Every entry in this file is a machine-learned estimate of what the listed functional would return, not a calculated or measured result. Some random noise has been added.

The entry for a complex of one vacancy and one Sb and two Sn on adjoining lattice sites in germanium records the ML-predicted HSE06 total binding energy (neutral cluster relative to all its separate neutral parts, positive if bound) as 2.8 eV.
In the case of a defect pair in SiGe (F-43m) with Y on the Ge sublattice next to the Ru_Ge substitutional defect, the pair dissociation energy (energy needed to split the neutral pair into isolated neutral defects) from ML-predicted HSE06 is 1.1 eV.
The value we adopt for the ML-predicted r2SCAN interface segregation energy (lowest-energy interface site minus semiconductor bulk site) of S substituting for Ge at the Sc/Ge(111) interface (remark: an idealized interface) is -4.43 eV.
ML-predicted r2SCAN+rVV10 impurity-modified work of separation for the Cu(001)/rutile-type SnO2(110) stack with 7.0 atoms/nm² of Ti between the layers (remark: this method failed a lab check: a work of adhesion's change between two substrates): 1.55 J/m².
For the nearest-neighbour configuration of a single Cu interstitial and Y occupying one Ge site in SiGe, ordered as zinc blende (the real alloy is random), the binding energy (energy released when two neutral defects form a neutral pair) at the ML-predicted HSE06 level of theory is 1.96 eV.
Result for Al at a site normally held by Si at the interface that Si(001) forms with amorphous Ta0.7La0.3O2.2 (remark: an idealized interface; a learned potential made the glass), ML-predicted r2SCAN level, bulk-to-interface transfer energy (dopant energy at the best interface site minus that in the semiconductor): about -0.91 eV.
Turning to a defect pair in monolayer MoTe2 with a single Se atom replacing Mo next to Li occupying one Te site (remark: all defects neutral), the ML-predicted HSE06 pair binding energy amounts to 2.6 eV.
The relaxed separation work obtained with ML-predicted r2SCAN for a layer of Rh(111) on a substrate of IrO2(101) (rutile structure) with an amount of H equivalent to 0.47 ML sandwiched between them (remark: not checked against measurements) is 1.7 J/m².
For the relaxed separation work (lower of the values for leaving the impurity on the film or on the substrate) for the Mo(110)/ζ-Fe2N-type Mo2C(101) stack with B at a dose of 1.3e15 cm^-2 between the layers (remark: this method has passed no lab check, and failed one on pairs that react), the ML-predicted r2SCAN+rVV10 value is about 5.2 J/m2.
In the case of zinc-blende CdTe containing F on the Te sublattice and the Zr_i defect as nearest neighbours, the binding energy (separated minus paired, all defects neutral) from ML-predicted HSE06 is 1.6 eV.
Modelling the H_i defect in the first coordination shell of Co on the Si sublattice in 4H-SiC with ML-predicted HSE06, one finds that the pair binding energy (neutral charge states, negative if unbound) is 3.43 eV.
The value we adopt for the ML-predicted r2SCAN interfacial work of separation (both surfaces relaxed, impurity retained by the one that binds it more strongly) of the Ag(111)/Mn5Si3-type Ti5Si3(10-10) interface with Cl at a coverage of 3/4 ML (remark: not checked against measurements) is about 0.37 J/m2.
When Sn on a host lattice site sitting between the Pt2Si film and the Si(111) surface (remark: an idealized interface) is treated with ML-predicted r2SCAN, the interfacial dopant segregation energy is -0.2 eV.
ML-predicted HSE06 predicts the binding energy (separated minus paired, all defects neutral) for germanium containing the Zr_Ge substitutional defect and a single Cr atom replacing Ge as nearest neighbours to be 1.28 eV.
Density functional theory with ML-predicted r2SCAN puts the solute segregation energy (energy with the dopant at its preferred interface site less that with it in the semiconductor) for a single Ti interstitial sitting between the VRh (relaxed from COD 1523175) film and the Si(001) surface (remark: an idealized interface) at -2.1 eV.
The predicted work of separation (relaxed separated slabs minus the joined interface, per unit area, with the impurity on its preferred side) for Os(0001) on ZnO(10-10) (wurtzite structure) with 9.9 F atoms per square nanometre where the two meet (remark: this method failed a lab check: a work of adhesion's change between two substrates), using ML-predicted r2SCAN+rVV10, is about 1.2 J/m2.
The table lists the ML-predicted HSE06 neutral binding energy (referenced to the two isolated neutral defects, positive if pairing is favoured) for the first-neighbour pair formed by one Cl atom in place of a host Se atom and vanadium at an interstitial site in bulk 2H-WSe2 as 0.1 eV.
At the ML-predicted r2SCAN+rVV10 level, the impurity-modified work of separation for an overlayer of TiN(001) on rhombohedral perovskite-type LaAlO3(11-20) with an amount of Cl equivalent to 0.11 ML at the buried interface (remark: this method failed a lab check: a work of adhesion's change between two substrates) is 0.8 J/m2.
